ML estimates

ML-r2SCAN run on amorphous Si82Ti18 oxide (remark: a learned potential made the glass) finished: formation energy = -2.9 eV atom⁻¹
ML-r2SCAN with HSE06's shift run on amorphous Si53Hf47 oxide (remark: a learned potential made the glass; this method failed a lab check) finished: estimated Tauc gap = 6.0 eV
an ML model of a dielectric-dependent hybrid+SOC run on β-Al₀.₅In₀.₂₅Ga₁.₂₅O₃/β-Al₁.₅Ga₀.₅O₃, coherently strained to (010)-oriented β-Al₀.₅In₀.₂₅Ga₁.₂₅O₃ (remark: this method failed a lab check) finished: valence band lineup (first layer measured from the second layer) = 0.2 eV
ML-HSE06+SOC run on Al₀.₁₈₇₅Ga₀.₈₁₂₅P/Al₀.₃₇₅Ga₀.₆₂₅As₀.₆₂₅P₀.₃₇₅, coherently strained to (001)-oriented GaAs (remark: this method failed a lab check) finished: valence band lineup (first layer measured from the second layer) = -0.1 eV
ML-r2SCAN+U+rVV10 run on MnGe(BO₃)₂ (R-3) finished: m_h* = 6 m_0
ML-r2SCAN+rVV10 run on amorphous Bi-Li-Sn-O (cation ratio Bi:Li:Sn = 46:38:16) (remark: a learned potential made the glass) finished: formation energy = -1.6 eV atom⁻¹
ML-r2SCAN run on mercury in aluminum at 550 K finished: free energy of solute segregation to grain boundaries = -0.4 eV
ML-r2SCAN run on PdSn3 on 3C-SiC(110) finished: specific interfacial energy = 2.0 J m-2